# A fitted model's guesses for possibly hypothetical materials

Crystal  Space group  Method  Electron polaron binding energy Ep [meV]
KGeSN  Pca2₁  ML-r2SCAN  60
Cu₂SiO₄  R-3  ML-r2SCAN  220
CaBOF₃  P4₂/m  ML-r2SCAN  235
Bi₂Te₃  P2₁/m  ML-r2SCAN+rVV10 and r2SCAN  7
CsNa₃Mg₈F₂₀  Cmcm  ML-r2SCAN  230
CuCaAlGe₃  Cm  ML-r2SCAN  15
Y₂AlF₉  P-3m1  ML-r2SCAN  270
TaSi₃AsO₁₀  P2₁/c  ML-r2SCAN  368
In2TeSe2  Immm  ML-r2SCAN+rVV10 and r2SCAN  12
K2Ga2GeS6  Fdd2  ML-r2SCAN  73
MgZnH₄O₄  C2/m  ML-r2SCAN  156
Ra₃MoO₆  C2/m  ML-r2SCAN  162
C₈H₁₅N₃S  P-1  ML-r2SCAN+rVV10 and r2SCAN  128
Ba₈Hf₃Zr₅O₂₄  R-3m  ML-r2SCAN  213
Sc₂Ge₂O₇  P-1  ML-r2SCAN  179
Li₂Ga₂GeS₆  Fdd2  ML-r2SCAN  97